Machine-learning estimates, not calculations

[ML-estimated r²SCAN+rVV10] TaAs (103)/NdHg (110): W_sep = 1.94 J/m^2
[ML-estimated r²SCAN+rVV10] TiGa₃ (112)/Gd₂BiO₂ (101): W_sep = 1.47 J/m^2
[ML-estimated r²SCAN+rVV10] CuS (0001)/hexagonal ZnS (0001)A (remark: this method failed a lab check: work of separation): W_sep = 0.55 J/m^2
[ML-estimated r²SCAN+rVV10] Ni₃B (010)/TiO₂ (112) (I4₁/amd) (remark: this method failed a lab check: work of separation): W_sep = 1.35 J/m^2
[ML-estimated r²SCAN+rVV10] Nb₃Ge (111)/Mg (101̄0): W_sep = 2.19 J/m^2
[ML-estimated r²SCAN+rVV10] Pm-3m RuAl(100) on P4/nmm SnO(001) (remark: this method failed a lab check: work of separation): W_sep = 2.23 J/m^2
[ML-estimated r²SCAN+rVV10] VB₂ (101̄1)/TiB (101): W_sep = 5.4 J/m^2
[ML-estimated r²SCAN+rVV10] Mo (111)/Si (111) (remark: this method failed a lab check: work of separation): W_sep = 4.27 J/m^2
[ML-estimated r²SCAN+rVV10] interface between Hf (0001) and CaO (001) (remark: this method failed a lab check: a work of adhesion's change between two substrates): W_sep = 1.03 J/m^2
[ML-estimated r²SCAN+rVV10] CoGa (110)/Re (101̄1): W_sep = 4.62 J/m^2
[ML-estimated r²SCAN+rVV10] monoclinic MoO₂ (101̄)/Al₄C₃ (0001) (remark: this method failed a lab check: work of separation): W_sep = 1.18 J/m^2
[ML-estimated r²SCAN+rVV10] Fd-3m LaPt2(100) on I-4 ZnGa2Se4(100) (remark: this method failed a lab check: work of separation): W_sep = 1.69 J/m^2
[ML-estimated r²SCAN+rVV10] BeS (110)/AgAlTe₂ (101): W_sep = 0.28 J/m^2
[ML-estimated r²SCAN+rVV10] Fm-3m ScB12(100) on P-1 HfZrO4(001) [baddeleyite (001)] (remark: this method failed a lab check: work of separation): W_sep = 2.6 J/m^2
[ML-estimated r²SCAN+rVV10] VB₂ (101̄2)/VH₂ (111): W_sep = 3.24 J/m^2
[ML-estimated r²SCAN+rVV10] TeO₂ (101)/Ba₅Sb₄ (100): W_sep = 1.08 J/m^2
[ML-estimated r²SCAN+rVV10] Sc₅Ge₃ (101̄1)/Hf₅Ge₃ (101̄1): W_sep = 3.25 J/m^2
[ML-estimated r²SCAN+rVV10] Cu₂CdSiTe₄ (110)/RbErS₂ (101̄4): W_sep = 0.47 J/m^2
[ML-estimated r²SCAN+rVV10] NbSe₂ (0001)/CrB (021): W_sep = 2.63 J/m^2
[ML-estimated r²SCAN+rVV10] CoGa (110)/LaPt₂ (100): W_sep = 2.78 J/m^2
[ML-estimated r²SCAN+rVV10] AuZn (100)/Lu (101̄0): W_sep = 3.6 J/m^2
[ML-estimated r²SCAN+rVV10] Cmcm TiSi2(021) on Pnma NdGaO3(001) (remark: this method failed a lab check: work of separation): W_sep = 1.47 J/m^2
[ML-estimated r²SCAN+rVV10] I41/amd Sn(110) on Pmmn TaNi3(010): W_sep = 3.57 J/m^2
[ML-estimated r²SCAN+rVV10] WC (112̄0)/hexagonal CuAlO₂ (112̄0) (remark: this method failed a lab check: work of separation): W_sep = 2.53 J/m^2